Rough figures, taken from calculations and perturbed at random.

The approximate r2SCAN with hybrid band edges prediction for the hole barrier of 4H-SiC with a Zr0.6Sc0.4O1.8 overlayer (remark: a learned potential made the glass) is 1.9 eV.
System: a TiO2 (112) (I4_1/amd)/orthorhombic TiP2S6 (100) heterostructure; functional: approximate r2SCAN+rVV10 with HSE06 band edges; valence offset (film less substrate): -2.9 eV.
The approximate r2SCAN+rVV10 functional places the work of separation for orthorhombic LaGaO3 (100)/cubic BP (110) at 1.99 J/m².
Going by approximate HSE06, the binding energy (positive if they attract) (C_O(-2) + Ti_Al(-1) → C_O–Ti_Al(-3)) for the (Ti_Al + C_O) complex in sapphire (aluminum oxide) (remark: C_O–Ti_Al(-3) has rearranged away from the named sites) should be -1.2 eV.
The approximate HSE06 data give the transition level above valence band (+2/0) for the (H_i + H_i) complex in antiferrodistortive STO (remark: sensitive to the host's soft mode; the perfect host can distort, which the reference lacks; at or just beyond a band edge in HSE06) as 3.2 eV.
The work of separation obtained with approximate r2SCAN+rVV10 for cubic LaRh2 (110)/cubic AlP (110) (remark: this method failed a lab check: work of separation) is about 2.33 J/m².
For the (C_O + Al_Hf) complex in ordered Hf0.5Zr0.5O2 (Pc, an ordered alloy), the lowest energy found relative to the nearest pair (charge -3, 4.43 Å apart) expected from approximate r²SCAN is 0.01 eV.
Within approximate r²SCAN, the transition level above valence band (-3/-4) for the (v_Hf + W_Hf) complex in m-hafnia (remark: W_Hf–v_Hf(-4) may not be converged; W_Hf–v_Hf can rearrange into a lower defect) comes to 3.9 eV.
The approximate HSE06 data give the metastable transition level below conduction band (+3/+2) for C on N's site next to Ca on Ga's site in wurtzite GaN (P63mc) as about 2.4 eV.
Checked the approximate r2SCAN (VASP, relaxed) shift of the electron barrier for silicon contacted by amorphous Ti0.50Si0.50 (sample 1) with As in place of Si at site 1 of plane 5 (4 neighboring Si atoms) and got -0.6 eV.
Approximate r2SCAN+rVV10 puts the work of separation for hexagonal C (0001)/hexagonal AuSn (0001) at 0.47 J/m².
For C substituting for As at the Al0.25Ga0.75As/GaAs(001) heterointerface (0.78×10¹⁴ per cm²), approximate r²SCAN gives the segregation energy (from the interior of GaAs) as about -0.1 eV.
